Machine-learning estimates, not calculations

| formula | space group | case | theory | result |
|---|---|---|---|---|
| wurtzite GaN | P63mc | extra C atom between lattice sites in the first coordination shell of the Mg-on-Ga substitution | ML-estimated HSE06 | Fermi-level-dependent binding energy at the conduction band's bottom 0.28 eV |
| diamond cubic Si | Fd-3m | Sn on the Si sublattice with the O_Si substitutional defect as its nearest neighbour | estimated HSE06 | fixed-charge binding energy (q = 0) 0.79 eV |